Compound & Method & Remark & Work of separation (WoS) [J m-2] \\
\hline
cubic CsF(100)/D03-ordered Fe$_{3}$Al(100) interface & ML-r²SCAN+rVV10 & this method failed a lab check & 0.77 \\
orthorhombic La$_{2}$TiO$_{5}$(001)/orthorhombic ZrTe$_{5}$(010) interface & ML-r²SCAN+rVV10 & this method failed a lab check & 0.33 \\
hexagonal CdSe(11$\bar{2}$0)/CaCu5-type YCo$_{5}$(0001) interface & ML-r²SCAN+rVV10 & this method failed a lab check & 2.04 \\
Pm-3m BaNbO3(110) on R32 Ni3S2(10-11), fit 3 & ML-r²SCAN+rVV10 & this method failed a lab check & 1.31 \\
cubic BaO(100)/cubic ZnGa$_{2}$O$_{4}$(100) interface, lattice match 3 & ML-r²SCAN+rVV10 & this method failed a lab check & 1.55 \\
TaN(10$\bar{1}$0) [P$\bar{6}$2m]/body-centered cubic Ag$_{3}$PO$_{4}$(100) interface & ML-r²SCAN+rVV10 & this method failed a lab check & 3.37 \\
cubic YPd$_{3}$(111)/cubic RuAl(110) interface & ML-r²SCAN+rVV10 & this method failed a lab check & 3.76 \\
Fm-3m CoSi2(111) on P4/mmm FePt(101) & ML-r²SCAN+rVV10 & this method failed a lab check & 3.64 \\
hexagonal MoS$_{2}$(0001)/trigonal Pr$_{2}$O$_{3}$(0001) interface & ML-r²SCAN+rVV10 & this method failed a lab check & 0.40 \\
Im-3m Fe(110) on R-3m Pt3Te4(0001) & ML-r²SCAN+rVV10 & this method failed a lab check & 1.99 \\
rhombohedral B$_{6}$P(10$\bar{1}$1)/rhombohedral In$_{6}$WO$_{12}$(12$\bar{3}$$\bar{1}$) interface, lattice match 2 & ML-r²SCAN+rVV10 & this method failed a lab check & 2.68 \\
tetragonal LaOF(001)/monoclinic As$_{2}$Te$_{3}$(001) interface & ML-r²SCAN+rVV10 & this method failed a lab check & 0.36 \\